Estimates for ideal, clean interfaces

Pnma Co2Si(001) deposited on I4/mmm NbPd3(101) by surrogate r2SCAN+rVV10 -> ideal work of separation 5.16 J/m^2